## Ga8Al4La3Sr12 [C2/m]
ML-r²SCAN results
estimated bandgap energy: 0.00 eV